ML-r2SCAN+rVV10 shifted to the HSE06 gap predicts that Rb5Sr2Br6F3 in R-3 has a refractive index at long wavelengths of 1.60.

ML-r2SCAN+rVV10 shifted to the HSE06 gap predicts that K2TiOSe2 in C2/m has a refractive index at long wavelengths of 2.04.

ML-r2SCAN+rVV10 shifted to the HSE06 gap gives C12H12Br3Te2Sb in P-1 a refractive index at long wavelengths of 2.18.

ML-r2SCAN shifted to the HSE06 gap gives BaBeAsH in P-1 a refractive index at long wavelengths of 2.72.

ML-r2SCAN+rVV10 shifted to the HSE06 gap predicts that C7H15KO7Te in No. 4 has a refractive index at long wavelengths of 1.68.

ML-r2SCAN+rVV10 shifted to the HSE06 gap predicts that C11H17NP5 in No. 4 has a refractive index at long wavelengths of 1.92.

ML-r2SCAN+U shifted to the HSE06 gap predicts that FrCr(CO3)2 in No. 148 has a refractive index at long wavelengths of 1.73.

ML-r2SCAN+rVV10 shifted to the HSE06 gap predicts that C30H26W12In2 in No. 2 has a refractive index at long wavelengths of 2.74.

ML-r2SCAN+rVV10 shifted to the HSE06 gap predicts that ScBiSe3 in No. 182 has a refractive index at long wavelengths of 3.28.

ML-r2SCAN shifted to the HSE06 gap predicts that SrGa2GeO6 in No. 15 has a refractive index at long wavelengths of 1.73.

ML-r2SCAN+rVV10 shifted to the HSE06 gap predicts that TbBi2O3F3 in No. 26 has a refractive index at long wavelengths of 2.05.

ML-r2SCAN shifted to the HSE06 gap gives La3Sb5O12 in No. 217 a refractive index at long wavelengths of 2.10.